1. lead sulfide (111) [Fm3̄m] on top of Ga₂AsP (100) [P4̄m2] [zincblende (110)]: ML-r2SCAN+rVV10 with HSE06 band edges conduction offset (film less substrate) -0.93 eV
2. Fm-3m LiF(100) on R-3m AgInO2(01-12): ML-r2SCAN+rVV10 with HSE06 band edges conduction offset (film less substrate) 5.98 eV
3. SrMg₂N₂ (0001) [P3̄m1] on top of hafnium germanate (112) [I4₁/a], fit 2: ML-r2SCAN+rVV10 with HSE06 band edges conduction offset (film less substrate) -0.80 eV
4. lanthanum stannate (100) [Fd3̄m] on top of Ca₂PI (101̄4) [R3̄m]: ML-r2SCAN+rVV10 with HSE06 band edges conduction offset (film less substrate) -0.69 eV